Machine-learning estimates, not calculations

Q: What does ML-r2SCAN+rVV10 give for CuGaO2(01-12) with a TaRu(101) overlayer (remark: this method failed a lab check: work of separation)?
A: The interface separation energy is 2.24 J m⁻².

Q: What does ML-r2SCAN+rVV10 give for Ba2ZnN2(101) with a ZnF2(110) overlayer?
A: The interface separation energy is 0.7 J m⁻².